Estimates, from a fitted model

Columns: ML-estimated formation enthalpy [eV atom⁻¹]; ML-estimated linear expansion coefficient [10⁻⁶/K]; ML-estimated volume per atom [Å^3]; ML-estimated melting point [kelvins]; ML-estimated total thermal conductivity [W/(m K)]
Zr3H2O7 -3.11 9 10.49 1700 3.83
Br3Eu -2.03 24 30.1 880 1.14
As0.6P0.4 -0.02 14 21.2 890 9.1
K4Pb9 -0.24 32 35.0 720 10.7
InSI -0.67 20 31.8 940 1.25
Rb2InAgCl6 -1.63 25 28.2 780 0.69
ClF5 -0.71 44 14.99 160 1.09
Cs3BN2 -0.54 26 27.7 820 1.10
NiTa2F12 -3.13 21 13.52 750 1.83
H3GaN2 -0.36 14 9.88 770 10.0
Rb2Pd7 -0.03 16 19.36 1300 30.3
LaSeCl -2.50 16 25.9 1600 1.45
ZnSb2 -0.12 9 29.6 810 4.01
ZrC4O4 -1.35 5.9 15.16 1200 5.8
Be2Si -0.08 7.5 11.67 1600 41.9
SbN2 0.51 12 13.87 900 13.0
SmIr -0.64 10 20.9 1900 28.2
KCo4TeS2O14 -1.55 12 12.79 1200 2.16
Ca0.1Fe0.9O -1.62 12 10.50 1600 3.32
KFe(SeO4)2 -1.21 17 14.76 920 2.76
Al2O -1.67 12 12.81 1500 32.4
GeP2 -0.11 13 18.50 990 13.1
AuSCl7 (space group P21/c) -0.34 33 27.2 280 0.91
BaZn3F8 -3.05 15 12.92 1200 1.76